Surrogate-model predictions

Calculations on C on O's site next to S on O's site in HfO2 (Pca21) with ML-HSE06 yield a fixed-charge binding energy (q = +6) of 1.38 eV. With estimated HSE06, we obtain for Mo substituting for C paired with the Zn-on-C substitution at nearest-neighbour distance in diamond a complex binding energy with E_F at the conduction band's bottom of 1.32 eV. Calculations on Al on Ga's site next to interstitial N in InGaZnO4 (P2/m) (an ordered alloy) with surrogate HSE06 yield a complex binding energy, Al_Ga(0) + N_i(+2) → Al_Ga–N_i(+2) of 0.17 eV. Calculations on interstitial H next to interstitial vanadium (V, which isn't a vacancy) in α-quartz SiO2 (P3221) with ML-hybrid DFT (HSE06) yield an E$_{bind}$ (neutral defects, energy cost of separating the pair) of 3.34 eV. With ML-predicted HSE06, we obtain for P at an O site beside a Cl_O substitution in cubic In2O3 a binding energy for all-neutral constituents of 1.05 eV. Calculations on a complex of substitutional C on the Al sublattice and a Nb atom occupying an Al site in theta-Al2O3 with ML-predicted HSE06 yield a binding energy associated with C_Al(+1) + Nb_Al(+1) → C_Al–Nb_Al(+2) of 0.16 eV. Calculations on substitutional Ru on the Si site adjacent to a vacancy on the Si sublattice in 4H-SiC with estimated HSE06 yield a charge-conserving binding energy for Ru_Si(+1) + v_Si(-1) → Ru_Si–v_Si(0) of 1.56 eV. With ML-estimated HSE06, we obtain for Al on Si's site next to Zn on Si's site in sinoite (Si2N2O) a binding energy (attraction positive) for Al_Si(-1) + Zn_Si(-1) → Al_Si–Zn_Si(-2) of -0.4 eV. Calculations on interstitial C next to interstitial Cu in argutite (GeO2) with ML-estimated HSE06 yield a reaction energy gain for C_i(+4) + Cu_i(+2) → C_i–Cu_i(+6) of -2.08 eV. With ML-predicted HSE06, we obtain for a Be_i interstitial paired with a manganese atom at an interstitial site in rutile SnO2 a E_B (neutral) of 0.63 eV. With ML-estimated HSE06, we obtain for a H_i interstitial beside Ta at a Ga site in β-Ga2O3 a binding energy associated with Ta_Ga(+1) + H_i(+1) → Ta_Ga–H_i(+2) of -0.37 eV. Calculations on a nearest-neighbor pair of a C_i interstitial and Sn substituting for Al in wurtzite AlN (P63mc) with estimated HSE06 yield a charge-conserving binding energy for Sn_Al(+1) + C_i(-2) → Sn_Al–C_i(-1) of 1.83 eV. Calculations on substitutional Ba on the Zr site adjacent to one Li atom in place of a host Zr atom in monoclinic ZrO2 with ML-predicted HSE06 yield a binding energy when E_F lies at the conduction band's bottom of -0.46 eV. With estimated HSE06, we obtain for the nearest-neighbour configuration of the Te_N substitutional defect and In at a site normally held by Ga in wurtzite GaN (P63mc) a fixed-charge binding energy (q = +2) of -0.04 eV. Calculations on Re on the Si sublattice with Ta substituting for Si as its nearest neighbour in beta-Si3N4 with surrogate HSE06 yield a pair binding energy at total charge 0 of 1.26 eV. Calculations on a nearest-neighbor pair of Ti substituting for Cd and Be in place of one Cd atom in zinc-blende CdTe (F-43m) with ML-estimated HSE06 yield a Fermi-level-dependent binding energy at the conduction band's bottom of 0.06 eV. With surrogate HSE06, we obtain for Cl substituting for O adjacent to Ga substituting for Hf in hafnon, HfSiO4 a Fermi-level-dependent binding energy at the valence band's top of 1.07 eV. With ML-predicted HSE06, we obtain for the Ag_Ga-Be_Ga complex in zinc-blende GaAs a reaction energy gain for Ag_Ga(-2) + Be_Ga(-1) → Ag_Ga–Be_Ga(-3) of -0.51 eV. Calculations on the 1NN complex of F substituting for As with Sr occupying one Al site in cubic AlAs with ML-HSE06 yield a binding energy of the 0 complex of 1.92 eV. With ML-predicted HSE06, we obtain for a nearest-neighbor pair of a Hf atom occupying a Ti site and F in place of one O atom in rutile (TiO2) a binding energy in the neutral charge state of -0.1 eV. With ML-predicted HSE06, we obtain for Zn occupying one Ge site and substitutional C on the Ge site side by side in SiGe, ordered as zinc blende (the real alloy is random) a binding energy associated with C_Ge(0) + Zn_Ge(-2) → C_Ge–Zn_Ge(-2) of 0.16 eV. With ML-predicted HSE06, we obtain for a vacancy left by a missing In atom immediately neighbouring an extra Cl atom between lattice sites in ZB InP a binding energy with pair and constituents neutral of 2.22 eV. Calculations on a complex of substitutional silver on the silicon sublattice and carbon at a silicon site in diamond cubic Si with ML-estimated HSE06 yield a complex binding energy for total charge 0 of 0.77 eV. With ML-estimated HSE06, we obtain for the nearest-neighbour pair of one Sr atom in place of a host Hf atom and the O interstitial in Hf0.5Zr0.5O2 in hafnia's polar orthorhombic form, with Hf and Zr in alternate (001) planes a charge-conserving binding energy for Sr_Hf(0) + O_i(0) → Sr_Hf–O_i(0) of 1.46 eV. With ML-estimated HSE06, we obtain for the Fe_B-Mg_B complex in bulk hexagonal BN a binding energy (positive if they attract) (Fe_B(0) + Mg_B(-1) → Fe_B–Mg_B(-1)) of 0.58 eV. With surrogate HSE06, we obtain for the Te-on-Ge substitution directly beside a single F interstitial in diamond-cubic Ge (Fd-3m) a fixed-charge binding energy (q = +1) of 0.79 eV. With estimated HSE06, we obtain for a nearest-neighbor pair of a sodium atom at an interstitial site and magnesium at a zinc site in cubic ZnSe a binding energy (positive if they attract) (Mg_Zn(0) + Na_i(+1) → Mg_Zn–Na_i(+1)) of 0.07 eV. With ML-estimated HSE06, we obtain for the C_Cu-Cu_O complex in cuprite Cu2O a pair binding energy (C_Cu(0) + Cu_O(-1) → C_Cu–Cu_O(-1)) of 2.67 eV. With estimated HSE06, we obtain for the 1NN complex of K occupying one Si site with Sc substituting for Si in zircon (ZrSiO4) a binding energy (positive if they attract) (K_Si(+1) + Sc_Si(0) → K_Si–Sc_Si(+1)) of 0.94 eV. With estimated HSE06, we obtain for a single P atom replacing O and W at a site normally held by Y on neighbouring sites in cubic Y2O3 a charge-neutral pair binding energy of 3.31 eV. With estimated HSE06, we obtain for Si occupying one Sr site adjacent to interstitial Li in tetragonal SrTiO3 (I4/mcm) a pair binding energy for a Fermi level at the conduction band's bottom of 0.36 eV. With ML-predicted HSE06, we obtain for the Ca-on-Zn substitution and F occupying one O site on neighbouring sites in wurtzite ZnO a binding energy at E_F = the conduction band's bottom of 0.21 eV.